Estimates, from a fitted model

For each compound: ML-estimated coefficient of linear thermal expansion [10⁻⁶ K⁻¹]; ML-estimated thermal conductivity λ [W/mK]; ML-estimated volume per atom V₀ [Å³]; ML-estimated formation enthalpy [eV per atom]
rhombohedral AgGeN (space group No. 160) is 11.9, 5.8, 15.88, 0.19
MgZn₃Mn₄O₁₂ is 8.0, 3.5, 10.11, -2.02
Rb₂Al₂Pt₃F₁₄ is 16.9, 1.8, 14.40, -2.61
Cu2Os2O7 is 5.6, 6.2, 10.66, -0.98
Sr₂Hf₃N is 10.9, 12, 24.7, -0.51
Hf₂MgC is 7.5, 28, 17.49, -0.59
TiZr₀.₉Hf₀.₁F₆.₅ is 1.0, 2.9, 16.75, -3.71
Hf₃S is 8.1, 4.7, 19.42, -0.89